Estimates for ideal, clean interfaces

P42/n Nb3Si(100) on I4/mcm Fe2B(101)
functional: surrogate r2SCAN+rVV10
work of separation: 4.2 J/m²

Pm-3m ErMg(111) on Pnma Ca2Sn(100)
functional: surrogate r2SCAN+rVV10
remark: this method failed a lab check: work of separation
work of separation: 1.5 J/m²

Er (0001) covered by Ti3Al (10-10)
functional: surrogate r2SCAN+rVV10
work of separation: 3 J/m²

NdSe (100) covered by FeAl3Si2 (100)
functional: surrogate r2SCAN+rVV10
work of separation: 1.4 J/m²

Imm2 Cu2SnTe3(101) on Pmn21 Cu2CdGeS4(010)
functional: surrogate r2SCAN+rVV10
remark: this method failed a lab check: work of separation
work of separation: 0.6 J/m²

NbIr3 (100) covered by CrB4 (101)
functional: surrogate r2SCAN+rVV10
work of separation: 5.3 J/m²

Ti2GaN (0001) covered by Hf2Ge (211)
functional: surrogate r2SCAN+rVV10
work of separation: 4.1 J/m²

Nb-terminated Nb2AlC (0001)–Zn (0001) interface
functional: surrogate r2SCAN+rVV10
remark: this method has passed no lab check, and failed one on pairs that react
work of separation: 3.4 J/m²

Yb (100) covered by LaMg3 (110)
functional: surrogate r2SCAN+rVV10
work of separation: 1.6 J/m²

MgI2 (0001) covered by CaGeN2 (100)
functional: surrogate r2SCAN+rVV10
work of separation: 0.3 J/m²

KH (100) covered by Ca4As2O (101)
functional: surrogate r2SCAN+rVV10
work of separation: 0.5 J/m²

Fd-3m LaPt2(110) on Pm-3m TlCl(110)
functional: surrogate r2SCAN+rVV10
remark: this method failed a lab check: work of separation
work of separation: 1.4 J/m²

CaZrO3 (100) covered by Pd3Te2 (010)
functional: surrogate r2SCAN+rVV10
remark: this method failed a lab check: work of separation
work of separation: 1 J/m²

HfTe2 (0001) covered by Ir2Si (001)
functional: surrogate r2SCAN+rVV10
work of separation: 1 J/m²

VSi-terminated V3Si (001)–Ir (111) interface
functional: surrogate r2SCAN+rVV10
remark: this method has passed no lab check, and failed one on pairs that react
work of separation: 5.8 J/m²

ThCl4 (001) covered by AuSn (10-10)
functional: surrogate r2SCAN+rVV10
remark: this method failed a lab check: work of separation
work of separation: 0.3 J/m²